# Estimates from a network trained on simulations for possibly hypothetical materials

Crystal; Symmetry; System; Method; Remark; Result
Zn₂SiS₂; Cm, #8; -; ML-r²SCAN+rVV10; -; hole mass 0.4 m_e
RuAl (100) (Pm3̄m)/Xe (100) (Fm3̄m) contact; -; -; ML-r²SCAN+rVV10 with HSE06 band edges; this method failed a lab check; electron barrier 2.5 eV
zirconium nitride fluoride (ZrNF); R3̄m, #166; nitrogen vacancy, defect formation energy minimized over growth conditions; ML-r²SCAN with HSE06 band edges; further charges may be stable; formation energy with Fermi level in mid gap -0.3 eV
InTaO₄ (010) (P2/c) on a Ba₃Nb₂O₈ (0001) (R3̄m) substrate; -; -; ML-r²SCAN+rVV10 with HSE06 band edges; -; valence offset (film less substrate) -0.1 eV